These calculated values have been blurred a little, so none is exact.

For the WO3(001) (P4/nmm)/NaN3(01-12) (R-3m) heterojunction, we find the approximate r²SCAN+rVV10 with HSE06 band edges conduction band offset ΔE_c (positive if lower in NaN3) to be -4.6 eV.
Density functional theory with approximate r²SCAN+rVV10 with HSE06 band edges puts the conduction band offset ΔE_c (positive if lower in Pb2ZrTiO6) for the Sb2Se3(100) (Pnma)/Pb2ZrTiO6(110) (I4mm) [perovskite (100)] heterojunction at about -1.5 eV.
The approximate r²SCAN+rVV10 with HSE06 band edges number for the conduction band offset ΔE_c (positive if lower in Ca4P2O) of the AuBr(001) (P4_2/ncm)/Ca4P2O(001) (I4/mmm) heterojunction is about 0.0 eV.
When the InGaO3(0001) (P6_3/mmc)/SiO2(110) (I-42d) heterojunction is treated with approximate r²SCAN+rVV10 with HSE06 band edges, the conduction band offset ΔE_c (positive if lower in SiO2) is about -3.81 eV.
The approximate r²SCAN+rVV10 with HSE06 band edges result for the conduction band offset ΔE_c (positive if lower in TiS3) of the ZnTe(110) (F-43m)/TiS3(001) (P2_1/m) heterojunction is about 1.30 eV.
For the Ta2O5(100) (C2/c)/ZnS(110) (F-43m) heterojunction, approximate r²SCAN+rVV10 with HSE06 band edges gives the conduction band offset ΔE_c (positive if lower in ZnS) as -0.97 eV.
Our approximate r²SCAN+rVV10 with HSE06 band edges estimate of the conduction band offset ΔE_c (positive if lower in SiSe2) for the LuTaO4(010) (P2/c)/SiSe2(110) (Ibam) heterojunction is 0.51 eV.
As for the LaAsTe(101) (Pnma)/La2Hf2O7(110) (Fd-3m) heterojunction, the conduction band offset ΔE_c (positive if lower in La2Hf2O7) with approximate r²SCAN+rVV10 with HSE06 band edges comes out at -1.91 eV.
The predicted conduction band offset ΔE_c (positive if lower in Cs2PtC2) for R-3m Bi2Te3(0001) on P-3m1 Cs2PtC2(10-10), using approximate r²SCAN+rVV10 with HSE06 band edges, is about -1.9 eV.
Going by approximate r²SCAN+rVV10 with HSE06 band edges, the conduction band offset ΔE_c (positive if lower in CaPtO3) for the SrIn2O4(001) (Pnma)/CaPtO3(001) (Cmcm) heterojunction should be about -0.05 eV.
Going by approximate r²SCAN+rVV10 with HSE06 band edges, the conduction band offset ΔE_c (positive if lower in ZrO2) for the CaCd2Sb2(0001) (P-3m1)/ZrO2(111) (Fm-3m) heterojunction should be about -0.7 eV.
Applied to the NdPO4(001) (P2_1/c)/Ag3PS4(100) (Pmn2_1) heterojunction (remark: 4f levels left out), approximate r²SCAN+rVV10 with HSE06 band edges gives the conduction band offset ΔE_c (positive if lower in Ag3PS4) as 2.7 eV.
For the conduction band offset ΔE_c (positive if lower in AlInP2) for P-3m1 CaMg2As2(10-11) on P-4m2 AlInP2(100) [zincblende (110)], the approximate r²SCAN+rVV10 with HSE06 band edges value is about 0.33 eV.
For a system consisting of the Sr3P2O8(0001) (R-3m)/AlF3(0001) (R-3c) heterojunction, the approximate r²SCAN+rVV10 with HSE06 band edges conduction band offset ΔE_c (positive if lower in AlF3) is 5.4 eV.
Applied to I-42d CaGeN2(001) on Fd-3m Ge(100), approximate r²SCAN+rVV10 with HSE06 band edges gives the conduction band offset ΔE_c (positive if lower in Ge) as 1.72 eV.
